| crystal | space group | method | mean imaginary part of the interband dielectric function from 800 to 2500 nm |
|---|---|---|---|
| YbFe2N4 | C2/m | ML-r2SCAN+U | 21.4 |
| AgSn2In2 | Pmmn | ML-r2SCAN | 77.3 |
| Ca2Ni3Au2B4 | Fmmm | ML-r2SCAN | 34.0 |
| Sr2Au2Ga | C2/c | ML-r2SCAN | 39.7 |
| SrZn3Sb3 | P63/m | ML-r2SCAN+rVV10 | 11.4 |
| Cu4Zn5 | I4/mmm | ML-r2SCAN | 5.7 |
| Nb15CrPd3RuRh18 | Immm | ML-r2SCAN | 56.6 |
| Sr6CuIrAu | P-3m1 | ML-r2SCAN | 29.6 |
| YRh2In2 | P4/nmm | ML-r2SCAN | 39.0 |
| Sr3Ca2Sc6In4Cu15 | P-6 | ML-r2SCAN | 39.3 |
| La2AgAu6 | P-3m1 | ML-r2SCAN | 39.3 |
| SrTa3Ga2W2C3 | P-1 | ML-r2SCAN | 29.3 |